These calculated values have been blurred a little, so none is exact

[approximate HSE06] monoclinic HfO2 (P21/c), complex of S substituting for O and a F_i interstitial (remark: S_O–F_i can rearrange into a lower defect; the host may rearrange around F_i(0); F_i can rearrange into a lower defect): neutral complex dissociation energy = 1.82 eV